amorphous Bi56Zr24Ba20 oxide by ML-r2SCAN+rVV10 (remark: a learned potential made the glass) -> density 6.87 g/cm³
GaPb₃Mg (space group C2/m), (201) slab by ML-r2SCAN+rVV10 -> surface energy 0.51 J/m2
Zr₂NiRh₉ (space group Cmmm), (131) slab by ML-r2SCAN -> surface energy 2.24 J/m2
GaB₃O₆ (space group P2₁/c) by ML-r2SCAN -> shear modulus 76 GPa
La6In2Ga (space group P-62m) by ML-r2SCAN -> formation energy -0.47 eV/atom
Ba₃CaPt₈ (space group R3m) by ML-r2SCAN -> plasma frequency 3.73 eV
β-Al1.25Ga0.75O3/β-Al1.5In0.5O3 on β-AlGaO3(001) by an ML model of a dielectric-dependent hybrid + spin-orbit coupling (remark: this method failed a lab check) -> hole barrier from the first layer into the second -0.06 eV
ZnAl₂GeN₄ (space group P2/m) by ML-r2SCAN -> mean lattice thermal conductivity with one isotope of each element at 300 K by the Boltzmann equation in r2SCAN 19.6 W/(m K)